Machine-learning estimates, not calculations

ML-estimated HSE predicts that interstitial gold diffusion in β-gallium sesquioxide (doubly positive) has a migration barrier of 0.72 eV.
estimated r²SCAN predicts that Si migration by the vacancy mechanism in ZnSe in F-43m (zinc-blende, on Se's site, paired with a vacancy of Se, charge -2) has a migration barrier of 2.37 eV.
ML-predicted r²SCAN gives vacancy-mediated hafnium diffusion on the germanium sublattice in diamond-cubic germanium (doubly negative) a migration barrier of 1.66 eV.
surrogate r²SCAN predicts that vacancy-mediated arsenic diffusion on the lanthanum sublattice in hexagonal lanthanum sesquioxide (triply negative) has a migration barrier of 1.81 eV.
ML-r²SCAN predicts that interstitial sulfur diffusion in rhombohedral yttrium oxide fluoride (net charge 0) has a migration barrier of 1.38 eV.
ML-estimated HSE predicts that Nb migration by the vacancy mechanism in ZnS in F-43m (zinc-blende, on Zn's site, paired with a vacancy of Zn, charge +1) has a migration barrier of 1.82 eV.
estimated r²SCAN gives vacancy-mediated bismuth diffusion on the silicon sublattice in 4H-carborundum (singly negative) a migration barrier of 4.33 eV.
ML-estimated r²SCAN gives vacancy-mediated zinc diffusion on the titanium sublattice in rutile titanium(IV) oxide (net charge -6) a migration barrier of 1.6 eV.
ML-r²SCAN predicts that Se migration by the interstitial mechanism in Si2N2O in Cmc21 (orthorhombic, charge 0) has a migration barrier of 0.64 eV.
ML-predicted r²SCAN gives interstitial tellurium diffusion in zinc blende aluminium arsenide (doubly positive) a migration barrier of 1.51 eV.
ML-estimated r²SCAN gives vacancy-mediated antimony diffusion on the platinum sublattice in fcc platinum a migration barrier of 1.41 eV.
ML-r²SCAN gives Mg migration by the interstitial mechanism in HfO2 in P21/c (monoclinic, charge 0) a migration barrier of 2.32 eV.